Learned estimates of DFT results for materials that may not exist.

[ML-DFT-r2SCAN] Sc2Pd3Zn2 (C2/m, No. 12): ε″(633 nm) = 13
[ML-DFT-HSE06] CaEuMn4F20 (Pm): energy gain of the FM state over the most stable alternative spin configuration = -3 meV per magnetic atom
[ML-DFT-r2SCAN] Li2CaSnF8(312) surface (I-4, No. 82), from the bulk band edges: EA = 3.9 eV
[ML-DFT-r2SCAN] NaPt2Se3 (P-3m1, No. 164): F_vib(50 K) = 27 meV per atom
[ML-DFT-HSE06] indium(III) arsenide (P63mc, No. 186), substitutional Fe impurity at the In site (remark: further charges may be stable): acceptor level (0/−) below Ec = 0.1 eV
[ML-r2SCAN+rVV10] MgY2C8N8 (P-3m1, No. 164): predicted band-gap deformation potential dE_g/d ln V = 1.0 eV
[ML-r2SCAN+rVV10] H15RuC19 (C2/c, No. 15): predicted lowest direct bandgap including spin-orbit interaction = 1.2 eV
[ML-DFT-r2SCAN] SrY4Ti2Al8Ni9 (P-4m2, No. 115): ε2 at 1.25 eV excluding the intraband (Drude) term = 25
[ML-r2SCAN+rVV10] InBi3B3As (P-43m, No. 215): predicted Eg (with SOC) = 0.0 eV
[ML-DFT-r2SCAN] Ge6Ba2As (P-62m, No. 189): g(EF) = 0.36 per eV per atom
[ML-DFT-r2SCAN] Ti3Ir2In3 (P-62m, No. 189): magnetization = 0.02 T
[ML-DFT-r2SCAN] CaPdB2 (Cmcm): theoretical density = 5.0 g/cm^3